Output of a DFT surrogate (not simulated directly)

- crystalline SrNb in contact with a-Al₂O₃: ML-r2SCAN (remark: a learned potential made the glass; this method failed a lab check) effective gate work function φm,eff 3.17 eV
- AgTc in contact with a-HfO₂: ML-r2SCAN (remark: a learned potential made the glass; this method failed a lab check) effective gate work function φm,eff 3.95 eV
- largely disordered CuTi on amorphous ZrO2: ML-r2SCAN (remark: a learned potential made the glass; this method failed a lab check) effective gate work function φm,eff 3.71 eV
- CrTa in contact with a-Al₂O₃: ML-r2SCAN (remark: a learned potential made the glass; this method failed a lab check) effective gate work function φm,eff 3.90 eV